hexagonal Rb3P (rubidium phosphide) (No. 194), (10-10) surface plane by ML-RPBE => OH adsorption energy (RPBE) -0.7 eV
Fe3Ir (P4/mmm), (100) surface by ML-DFT (r2SCAN) => r²SCAN ΔE_ads(S) -2.6 eV
Bi3SbTe6 (P21/m), (10-4) surface by an ML model of the study of adsorption in HSE06 (starting from r²SCAN+rVV10's structures) => energy of adsorption of CO from the Heyd–Scuseria–Ernzerhof (HSE06) functional 0.0 eV
Fe3Mo2Sb3 (Amm2), (100) surface by ML-DFT (r2SCAN) => r²SCAN ΔE_ads(N) 0.0 eV
Ca2Ru2GeSi (P4mm), (112) surface by ML-RPBE => HCOO adsorption energy (RPBE) -2.8 eV
orthorhombic B5Be (No. 65), (010) surface plane by ML-DFT (r2SCAN) => r²SCAN ΔE_ads(N) -1.4 eV
NiBBi (P4/nmm), (101) surface by ML-RPBE => CO adsorption energy (RPBE) -0.8 eV
hexagonal Ti2As (No. 189), (10-12) surface plane by ML-RPBE => RPBE adsorption energy of O -3.2 eV
hexagonal Tl2Hf2C (No. 194), (10-12) surface plane by ML-RPBE => RPBE adsorption energy of H -0.6 eV
cubic Ru2TaSc (No. 225), (110) surface plane by ML-DFT (r2SCAN) => r²SCAN ΔE_ads(N) -1.9 eV
monoclinic CrMn2SbS6 (No. 12), (001) surface plane by ML-RPBE => CO adsorption energy (RPBE) -0.3 eV
trigonal Pd6Se (No. 163), (0001) surface plane by an ML model of the study of adsorption in HSE06+D4 (starting from r²SCAN's structures) => H adsorption energy (HSE06+D4) -1.0 eV
hexagonal Nb3BiS6 (No. 182), (0001) surface plane by ML-RPBE => HCOO adsorption energy (RPBE) -1.0 eV
rhombohedral Gd2H4Se (No. 166), (0001) surface plane by ML-RPBE => RPBE adsorption energy of H 0.8 eV
triclinic Mo7SnReAl7Th8 (No. 1), (110) surface plane by ML-DFT (r2SCAN) => r²SCAN ΔE_ads(F) -2.6 eV
tetragonal GaZn2LiS4 (No. 121), (111) surface plane by an ML model of the study of adsorption in HSE06 (starting from r²SCAN+rVV10's structures) => O adsorption energy (HSE06) 2.1 eV